Machine-learning estimates, not calculations

Fe_int in charge state +2 in TiO2 (P42/mnm) (rutile) was studied in ML-predicted r2SCAN, where its kinetic barrier to long-range diffusion equals 1.62 eV.
Within ML-predicted r2SCAN, interstitial iron diffusion in ZrO2 (P21/c) (monoclinic, charge +1) is found to have a kinetic barrier to long-range diffusion of 2.72 eV.
An interstitial Cu atom with the H_i defect as its nearest neighbour in 4H-SiC (P63mc) was studied in ML-HSE06, where its pair binding energy (Cu_i(+1) + H_i(-1) → Cu_i–H_i(0)) equals 1.19 eV.
Within estimated HSE06, one Zn atom in place of a host Sr atom with one Mg atom in place of a host Sr atom as its nearest neighbour in tetragonal SrTiO3 (remark: shallow levels aren't counted) is found to have a ε(+2/+1) above the valence band maximum of 0.34 eV.
The Cl_O-Sr_Ga pair in β-Ga2O3 (C2/m) was studied in surrogate HSE06 (remark: shallow levels aren't counted), where its transition level for +2/+1 relative to the VBM equals 0.43 eV.
An extra, interstitial K atom beside Zn on the Si site in α-quartz SiO2 (P3221) was studied in ML-predicted HSE06 (remark: shallow levels aren't counted), where its 0/-1 thermodynamic level (from VBM) equals 1.84 eV.
Within ML-predicted HSE06, the first-neighbour pair formed by the V_Mg defect and a single Mg vacancy in MgO (Fm-3m) (remark: shallow levels aren't counted) is found to have a position of the +1/0 level above the VBM of 0.08 eV.
Within ML-estimated HSE06, Mn on the Ga site next to a Si_N substitution in wurtzite GaN (P63mc) is found to have a fixed-charge binding energy (q = +2) of 1.29 eV.
Within ML-estimated HSE06, the Ca_Zr-W_Hf pair in HfZrO4 (Pc) (an ordered alloy) (remark: shallow levels aren't counted) is found to have a transition level above valence band (-4/-5) of 5.27 eV.
Within estimated HSE06, the nearest-neighbour configuration of the Mg_Y substitutional defect and Ge at a site normally held by Y in bixbyite Y2O3 is found to have a binding energy for Ge_Y(-2) + Mg_Y(-1) → Ge_Y–Mg_Y(-3) of -0.24 eV.
Within estimated HSE06, a complex of a Li_Zn substitution and Sc in place of one Zn atom in wurtzite ZnO (P63mc) is found to have a binding energy, neutral complex from neutral partners of 2.99 eV.
Within estimated r2SCAN, Br interstitial with charge +3 in hafnon, HfSiO4 is found to have a diffusion barrier of 1.04 eV.
One Ba atom in place of a host Hf atom and a single N interstitial on neighbouring sites in m-HfO2 was studied in ML-predicted HSE06 (remark: shallow levels aren't counted), where its position of the 0/-1 level above the VBM equals 2.4 eV.
Within estimated HSE06, substitutional Mg on the B sublattice beside Lu on the B site in cubic BAs (F-43m) is found to have a pair binding energy for a Fermi level at mid-gap of 0.1 eV.
Within ML-predicted HSE06, a complex of substitutional Zn on the Al site and the Ag_Al substitutional defect at nearest-neighbour separation in wurtzite AlN is found to have a binding energy (positive if they attract) (Ag_Al(+1) + Zn_Al(0) → Ag_Al–Zn_Al(+1)) of 0.22 eV.
Interstitial zirconium diffusion in GaAs (F-43m) (zinc-blende, charge 0) was studied in ML-estimated HSE06, where its diffusion barrier equals 1.79 eV.